Calculated results with some random noise added

N on O's site next to Ti on Zr's site in monoclinic ZrO2 (P21/c) was studied in approximate hybrid DFT (HSE06), where its (-1/-2) thermodynamic transition level above the valence band edge equals 4.19 eV. Be on Ga's site next to Li on Ga's site in wurtzite GaN (P63mc) was studied in approximate hybrid DFT (HSE06) (remark: the host may rearrange around Be_Ga–Li_Ga(0)), where its (0/-2) thermodynamic transition level above the valence band edge equals 0.79 eV. The Mg–Mg complex (MgTi–MgTi) in rutile O2Ti (P42/mnm, no. 136) was studied in approximate hybrid DFT (HSE06) (remark: sensitive to the host's soft mode; Mg_Ti–Mg_Ti(-4) may not be converged), where its E_bind (E_F at midgap, energy cost of separating the pair) equals 0 eV. Within approximate hybrid DFT (HSE06), the Zr–C complex (ZrAl–CO) in alpha-Al2O3 (R-3c, no. 167) is found to have an E_bind ((C_{O}–Zr_{Al})^+2 from C_{O}^+1 + Zr_{Al}^+1, energy cost of separating the pair) of 0.5 eV.